At the ML-r2SCAN level, Sr3PtAg (P21/c) shows a permittivity at 633 nm (ε1) of -5.7. At the ML-r2SCAN level, Ni7Ir3Si4 (C2/m) shows a permittivity at 633 nm (ε1) of -2.9. At the ML-r2SCAN level, Sc2ZrSe4 (C2/m) shows a permittivity at 633 nm (ε1) of 3.8. At the ML-r2SCAN level, BaNbSn (Pnma) shows a permittivity at 633 nm (ε1) of 6.6. According to ML-r2SCAN, Y4NiRh3 (Pmmm) has a permittivity at 633 nm (ε1) of -4.2. At the ML-r2SCAN level, HfCuZn6 (C2/m) shows a permittivity at 633 nm (ε1) of -3.6. At the ML-r2SCAN+rVV10 level, Ca8Bi5S (I-4) shows a permittivity at 633 nm (ε1) of 11.7. According to ML-r2SCAN, Mg12Co2Cu3Si5Sn2 (P3m1) has a permittivity at 633 nm (ε1) of 7.3.